a-S0.61Te0.24As0.15 by ML-r²SCAN+rVV10 (remark: a learned potential made the glass) -> gravimetric density 3.55 g/cm^3
a-Al0.45B0.35Mg0.2O1.4 by ML-r²SCAN+rVV10 (remark: a learned potential made the glass) -> gravimetric density 2.70 g/cm^3
amorphous Ta80Zr12Co8 oxide by ML-r²SCAN+rVV10 (remark: a learned potential made the glass) -> gravimetric density 7.29 g/cm^3
a-Se0.78Ge0.18Sb0.04 by ML-r²SCAN+rVV10 (remark: a learned potential made the glass) -> gravimetric density 4.27 g/cm^3
amorphous Ca19Se81 by ML-r²SCAN+rVV10 (remark: a learned potential made the glass) -> gravimetric density 4.14 g/cm^3
a-La0.59Hf0.18Si0.15Lu0.08O1.67 by ML-r²SCAN+rVV10 (remark: a learned potential made the glass) -> gravimetric density 6.56 g/cm^3
a-La0.52Nb0.48O1.98 by ML-r²SCAN+rVV10 (remark: a learned potential made the glass) -> gravimetric density 5.55 g/cm^3
a-Si0.42W0.31Y0.27O2.17 by ML-r²SCAN+rVV10 (remark: a learned potential made the glass) -> gravimetric density 4.42 g/cm^3
amorphous Ge33In38Te29 by ML-r²SCAN+rVV10 (remark: a learned potential made the glass) -> gravimetric density 5.94 g/cm^3
a-Si0.75Al0.13Mg0.12O1.81 by ML-r²SCAN+rVV10 (remark: a learned potential made the glass) -> gravimetric density 2.39 g/cm^3
amorphous Zr0.66B0.23Ti0.07W0.04 alloy by ML-DFT-r2SCAN (remark: a learned potential made the glass) -> gravimetric density 6.58 g/cm^3
a-Hf0.62Pb0.38O1.62 by ML-r²SCAN+rVV10 (remark: a learned potential made the glass) -> gravimetric density 8.91 g/cm^3